Rough figures, taken from calculations and perturbed at random

- C [Fd-3m], nearest-neighbour pair of Be on the C sublattice and Be occupying one C site: approximate HSE06 E(0/-1) − E_VBM 1.09 eV
- Hf0.5Zr0.5O2 in hafnia's polar orthorhombic form, with Hf and Zr in alternate (001) planes, C occupying one O site with the H_i defect as its nearest neighbour: approximate HSE06 binding energy (positive if they attract) (C_O(0) + H_i(+1) → C_O–H_i(+1)) 1.33 eV
- polar orthorhombic HfO2, Mg_Hf-Y_Hf pair: approximate HSE06 binding energy when E_F lies at mid-gap -0.39 eV
- hexagonal La2O3, F in place of one O atom next to a vacancy on the O site: approximate HSE06 binding energy (positive if they attract) (F_O(+1) + v_O(0) → F_O–v_O(+1)) -0.08 eV
- beta-Ga2O3 [C2/m], Ca on Ga's site next to Ti on Ga's site: approximate HSE06 neutral-state association energy 3.81 eV
- θ-Al2O3 [C2/m], Si on Al's site next to a vacancy of O: approximate HSE06 (remark: Si_Al–v_O(-4) can rearrange into a lower defect; some electrons of Si_Al–v_O(-4) may be the host's own; Si_Al–v_O(-4) may not be converged) complex binding energy, Si_Al(-1) + v_O(-1) + 2 e⁻ → Si_Al–v_O(-4) 1.5 eV
- 4H-SiC, complex of beryllium in place of one silicon atom and a magnesium atom occupying a silicon site: approximate HSE06 (remark: Be_Si–Mg_Si(-4) may not be converged) binding energy evaluated at the conduction band's bottom -1.57 eV
- tetragonal SrTiO3 [I4/mcm], Fe on Ti's site next to a vacancy of O: approximate HSE06 (remark: sensitive to the host's soft mode; the perfect host can distort, which the reference lacks) pair binding energy (Fe_Ti(-2) + v_O(+2) → Fe_Ti–v_O(0)) 0.97 eV
- wurtzite AlN, Sc replacing an Al atom beside Li replacing an Al atom: approximate HSE06 binding energy (positive if they attract) (Fermi level at the valence band's top) 0.12 eV
- alpha-quartz SiO2 [P3221], Hf on Si's site next to Sn on Si's site: approximate HSE06 (remark: the host may rearrange around Hf_Si–Sn_Si(-1)) binding energy (attraction positive) for Hf_Si(0) + Sn_Si(-1) → Hf_Si–Sn_Si(-1) -0.07 eV
- silicon, complex of substitutional Au on the Si site and one Li atom in an interstitial position at nearest-neighbour separation: approximate HSE06 complex binding energy for total charge -1 0.67 eV
- monoclinic ZrO2, N replacing an O atom paired with a Ta atom occupying a Zr site: approximate HSE06 binding energy (attraction positive) for N_O(-1) + Ta_Zr(0) → N_O–Ta_Zr(-1) 0.35 eV
- wurtzite GaN, Al_Ga-Ga_i complex: approximate HSE06 (remark: Al_Ga–Ga_i(+3) has rearranged away from the named sites) equilibrium binding energy at mid-gap 0.66 eV
- In2O3, W_int with charge +4, bixbyite: approximate HSE06 (remark: In r2SCAN a form with the displaced host atom further from the guest, or the host further rearranged, lies up to 1.2 eV below the lowest compact form; If the spin changes on the way, to 2 unpaired electrons, the barrier in r2SCAN could be as low as 1.58 eV; If the spin changes on the way, to 2 unpaired electrons, the barrier in HSE06 could be as low as 1.50 eV) activation energy for migration (in all three dimensions) 1.4 eV
- wurtzite ZnO [P63mc], substitutional F on the O sublattice next to N on the O site: approximate HSE06 (remark: F_O–N_O(+5) has rearranged away from the named sites; F_O–N_O(+5) may not be converged; the host may rearrange around N_O(+3)) complex binding energy with E_F at the valence band's top -1.52 eV
- bulk 2H-WSe2, O on Se's site next to a vacancy of Se: approximate HSE06 binding energy (Fermi level at the conduction band's bottom) 0.36 eV
- zinc-blende InP [F-43m], P on In's site next to Si on In's site: approximate HSE06 Fermi-level-dependent binding energy at mid-gap -0.22 eV
- hexagonal BN, Mg on B's site next to Si on B's site: approximate HSE06 (remark: the host may rearrange around Mg_B–Si_B(-1)) binding energy of the complex formed via Mg_B(-1) + Si_B(0) → Mg_B–Si_B(-1) 0.59 eV